Estimates for ideal, clean interfaces

formula; theory; remark; interfacial work of separation [J/m2]
orthorhombic TcP3 (100) on a tetragonal Ca4As2O (001) substrate; estimated r2SCAN+rVV10; -; 0.9
P63/mmc ScTe(10-10) on R-3m GaGeTe(0001); estimated r2SCAN+rVV10; this method failed a lab check: work of separation; 0.2
F-43m ZnSe(110) on I4/mmm Dy2O2Te(103); estimated r2SCAN+rVV10; -; 0.6
Ir (001)/CaTiO3 (001) stack; estimated r2SCAN+rVV10; this method failed a lab check: a work of adhesion's change between two substrates; 1.5
hexagonal Ru (10-11) on a trigonal BeF2 (10-10) substrate; estimated r2SCAN+rVV10; this method failed a lab check: work of separation; 0.6
orthorhombic IrSi (011) on a tetragonal FePt (101) substrate; estimated r2SCAN+rVV10; -; 3
hexagonal ZrTe (11-20) on a rhombohedral NaLuS2 (10-14) substrate; estimated r2SCAN+rVV10; this method failed a lab check: work of separation; 0.8
orthorhombic Pt3Ge2 (100) on an orthorhombic Nb2B3 (010) substrate; estimated r2SCAN+rVV10; -; 4.5
monoclinic Pt3Si (11-1) on a tetragonal Hf3Ge2 (110) substrate; estimated r2SCAN+rVV10; -; 4.6
cubic Rb2Se (110) on an orthorhombic AlGaN2 (100) [wurtzite (11-20)] substrate; estimated r2SCAN+rVV10; -; 0.7
P4/mmm Ba2Nb5O9(001) on P-4m2 InGaAs2(001) [zincblende (100)]; estimated r2SCAN+rVV10; this method failed a lab check: work of separation; 1.3
I41/amd LuPO4(100) on P-3m1 Sm2O2S(0001); estimated r2SCAN+rVV10; -; 1.3
cubic Cr (100) on a cubic ZrRu (111) substrate; estimated r2SCAN+rVV10; -; 3.7
P63/mmc Ho(10-10) on P-3m1 Sc2C(0001); estimated r2SCAN+rVV10; -; 2.3
cubic Rh2P (110) on a monoclinic LaTaO4 (001) substrate; estimated r2SCAN+rVV10; this method failed a lab check: work of separation; 1
I4/mmm In(101) on Fd-3m LaMg2(111); estimated r2SCAN+rVV10; -; 2.3
C2/m Hf2Te(001) on Fm-3m Pt(110); estimated r2SCAN+rVV10; -; 3.3
rhombohedral Bi2GeTe4 (0001) on a rhombohedral RbLaSe2 (0001) substrate; estimated r2SCAN+rVV10; -; 0.2
Fm-3m Pd(111) on P4/nmm LaCuOSe(100); estimated r2SCAN+rVV10; this method failed a lab check: work of separation; 1.7
cubic YbHg (100) on a cubic Nb3Al2C (100) substrate; estimated r2SCAN+rVV10; -; 2.6
P4/nmm SnO(001) on Fm-3m K2S(111); estimated r2SCAN+rVV10; -; 0.2
tetragonal WB (001) on an orthorhombic Cu3Sn (001) substrate; estimated r2SCAN+rVV10; -; 2.6
La(001) on WO2(111) (tugarinovite structure); estimated r2SCAN+rVV10; this method has passed no lab check, and failed one on pairs that react; 2.4
rhombohedral CuInO2 (01-12) on a rhombohedral TlErS2 (0001) substrate; estimated r2SCAN+rVV10; -; 0.4
tetragonal TiAl3 (001) on a cubic LuIr2 (111) substrate; estimated r2SCAN+rVV10; -; 4.6
P-6m2 NbN(10-11) on C2/c ZrMo2O8(001); estimated r2SCAN+rVV10; this method failed a lab check: work of separation; 3.2
orthorhombic CaZrO3 (010) on a cubic ScF3 (100) substrate; estimated r2SCAN+rVV10; -; 1.3
Pnma PtSi(101) on P6/mmm ThNi2(10-10); estimated r2SCAN+rVV10; -; 4.4
cubic MgCu2 (110) on a cubic LaNi2 (110) substrate; estimated r2SCAN+rVV10; -; 3.2
orthorhombic CaAg (001) on a tetragonal TiGa3 (112) substrate; estimated r2SCAN+rVV10; -; 1.8
orthorhombic Nb3B4 (001) on a hexagonal Y5Ge3 (10-10) substrate; estimated r2SCAN+rVV10; -; 3.1
orthorhombic Pt3Ge2 (100) on a rhombohedral SrCN2 (11-20) substrate; estimated r2SCAN+rVV10; this method failed a lab check: work of separation; 1.1